These calculated values have been blurred a little, so none is exact.

For Al on Hf's site next to Ta on Hf's site in monoclinic HfO2 (P21/c), the approximate HSE06 E_b (neutral defects, > 0 is attractive) is about 4.63 eV.
The E_b (neutral defects, > 0 is attractive) that approximate HSE06 assigns to the Hf-H pair (Hf(Al)–H(i)) in theta-Al2O3 is about 3.38 eV.
For the H-O pair (H(i)–O(i)) in β-Ga2O3 (No. 12) (remark: the host may rearrange around H_i–O_i(0)), the E_b (neutral defects, > 0 is attractive) expected from approximate HSE06 is 1.52 eV.
Note that the approximate HSE06 E_b (neutral defects, > 0 is attractive) for the Al-F pair (Al(Ga)–F(O)) in beta-Ga2O3 (No. 12) is about -0.47 eV.
For reference, the approximate HSE06 E_b (neutral defects, > 0 is attractive) for the Mn-O pair (Mn(Ga)–O(N)) in α-GaN is about 2.25 eV.
Density functional theory with approximate HSE06 puts the E_b (neutral defects, > 0 is attractive) for the Al-Mg pair (Al(B)–Mg(B)) in h-BN (No. 194) (remark: Al_B–Mg_B(0) has rearranged away from the named sites) at 0.43 eV.
For the Al-Ti pair (Al(Hf)–Ti(Hf)) in baddeleyite-type HfO2, the E_b (neutral defects, > 0 is attractive) expected from approximate HSE06 is about 0.12 eV.
For Ti on Hf's site next to interstitial Li in monoclinic HfO2 (P21/c), the E_b (neutral defects, > 0 is attractive) at the approximate HSE06 level of theory is 2.41 eV.
The approximate HSE06 result for the E_b (neutral defects, > 0 is attractive) of N on O's site next to N on O's site in ZrSiO4 (I41/amd) is about 1.79 eV.
Applied to the Mg-F pair (Mg(Zr)–F(i)) in monoclinic O2Zr (No. 14) (remark: Mg_Zr–F_i(-1) can rearrange into a lower defect; Mg_Zr–F_i can rearrange into a lower defect; the host may rearrange around F_i(0); F_i can rearrange into a lower defect), approximate HSE06 gives the E_b (neutral defects, > 0 is attractive) as -0.3 eV.
With approximate HSE06, the E_b (neutral defects, > 0 is attractive) for the C-Si pair (C(As)–Si(As)) in cubic AsGa is -0.4 eV.
For the C-Mg pair (C(O)–Mg(Al)) in sapphire (Al2O3), the approximate HSE06 E_b (neutral defects, > 0 is attractive) is about 2.36 eV.
[approximate HSE06] The E_b (neutral defects, > 0 is attractive) for the Si-vacancy pair (Si(Ga)–Vac(Zn)) in GaInO4Zn (No. 10, chemically ordered alloy) (remark: the host may rearrange around v_Zn(0)) is about 2.64 eV.
For a system consisting of the Sn-N pair (Sn(Hf)–N(i)) in monoclinic HfO2 (No. 14) (remark: N_i can rearrange into a lower defect), the approximate HSE06 E_b (neutral defects, > 0 is attractive) is 0.41 eV.
For the Ge-Mg pair (Ge(Al)–Mg(Al)) in wurtzite AlN (No. 186), the E_b (neutral defects, > 0 is attractive) at the approximate HSE06 level of theory is about 4.71 eV.
For a system consisting of the P-P pair (P(In)–P(In)) in zinc-blende InP (No. 216), the approximate HSE06 E_b (neutral defects, > 0 is attractive) is 0.96 eV.
The value we adopt for the approximate HSE06 E_b (neutral defects, > 0 is attractive) of the C-H pair (C(O)–H(i)) in alpha-Al2O3 is about 5.07 eV.
With approximate HSE06, the E_b (neutral defects, > 0 is attractive) for the Ge-Mg pair (Ge(Al)–Mg(Al)) in wurtzite AlN (No. 186) is 5.0 eV.
